Properties predicted by machine learning for known or invented materials (not simulated directly)

[ML-r²SCAN] BiRu2Y2Sb (space group Pm, no. 6): energy of cohesion = 4.9 eV/atom